Neural-network predictions for possibly hypothetical materials (not calculations)

At the ML-r²SCAN+rVV10 level, amorphous Bi–Ti–Te (18 at.% Bi, 13 at.% Ti and 69 at.% Te) (remark: a learned potential made the glass) shows a Young modulus of 23.5 GPa.
At the ML-r²SCAN with hybrid band edges level, a GaN channel with an a-Sm0.9Ta0.1O1.6 dielectric (remark: a learned potential made the glass; this method failed a lab check; 4f levels left out) shows a conduction-edge offset (barrier for electrons) of 1.40 eV.